Neural-network predictions (not simulated directly).

At the ML-r2SCAN meta-GGA level, Ba3SrTa4Al4O20 (P1) shows a spacing of the two lowest CBs of 0.13 eV.